La2Pd4Ga3Sn (space group P-4m2) / ML-r2SCAN meta-GGA / lowest plasmon frequency 12.4 eV